# Output of a DFT surrogate for known or invented materials

ML-r2SCAN run on manganese palladium oxide MnPd3O6 (No. 65), (021) slab finished: E_surf = 1.28 J/m²